None of the values below was calculated or measured; each is a machine-learned estimate of what the named method would yield. Some random noise has been added.

In the case of the nearest-neighbour configuration of Ga occupying one Mg site and one Cr atom in an interstitial position in rock-salt MgO, the binding energy (neutral pair relative to its separate neutral parts, positive if bound) from ML-HSE06 is 2.9 eV.
For the first-neighbour pair formed by vanadium occupying one Zn site and a single Au interstitial in wurtzite ZnO (remark: all defects neutral), the pairwise binding energy at the ML-HSE06 level of theory is about 1.1 eV.
For reference, the ML-HSE06 binding energy (neutral pair relative to its separate neutral parts, positive if bound) for Cr at a site normally held by Ti and substitutional Mn on the Ti site in adjacent positions in the rutile TiO2 lattice is about 1.14 eV.
Our ML-HSE06 estimate of the defect-defect binding energy for a pair of adjacent defects in SrTiO3 comprising Bi at a site normally held by O and an extra Pt atom between lattice sites (remark: all defects neutral) is 2.6 eV.
ML-HSE06 puts the neutral-state binding energy for one Pd atom in an interstitial position next to the Sc interstitial in AlN (P63mc) at about 2.49 eV.
This section concerns an extra Li atom between lattice sites directly beside Br substituting for Sb in GaSb, whose complex binding energy (sum of the two neutral formation energies minus that of the neutral pair) in ML-HSE06 is 0.1 eV.
The ML-HSE06 result for the binding energy of an extra Cr atom between lattice sites and interstitial Pt in adjacent positions in the Al2O3 (C2/m) lattice (remark: all defects neutral) is 1.77 eV.
Modelling a complex of substitutional Ca on the Sr site and Zn occupying one Ti site at nearest-neighbour separation in tetragonal SrTiO3 with ML-HSE06, one finds that the binding energy (separated minus paired, all defects neutral) is 0.1 eV.
At the ML-HSE06 level, the defect-pair binding energy (all species neutral, positive for attraction) for a complex of N occupying one O site and Br substituting for O at nearest-neighbour separation in α-quartz SiO2 is 5.02 eV.
ML-HSE06 predicts the pair binding energy (neutral charge states, negative if unbound) for β-Si3N4 containing Pt on the Si sublattice and Mn at a site normally held by Si as nearest neighbours to be 1.85 eV.
The predicted neutral-pair binding energy (positive when the pair is more stable than its separate neutral parts) for an interstitial W atom and one Au atom in place of a host Si atom in adjacent positions in the hafnon, HfSiO4 lattice, using ML-HSE06, is about 7.1 eV.
ML-HSE06 neutral-pair binding energy for a pair of adjacent defects in θ-Al2O3 comprising an extra Zr atom between lattice sites and one As atom in place of a host O atom: about 5.57 eV.
With the ML-HSE06 functional, the neutral-pair binding energy for Nb at an interstitial site as a nearest neighbour of an interstitial O atom in wurtzite AlN works out to 5.3 eV.
The ML-HSE06 number for the binding energy (energy released when two neutral defects form a neutral pair) of an empty S lattice site immediately neighbouring C substituting for S in monolayer MoS2 is 1.3 eV.
Density functional theory with ML-HSE06 puts the pair binding strength (energy by which the neutral pair lies below its separate neutral constituents) for Bi substituting for Te and one N atom in place of a host Te atom in adjacent positions in the CdTe (F-43m) lattice at 0.1 eV.
For a system consisting of the nearest-neighbour pair of the V_N defect and the W_Ga substitutional defect in wurtzite GaN (remark: all defects neutral), the ML-HSE06 defect-defect binding energy is about 0.7 eV.
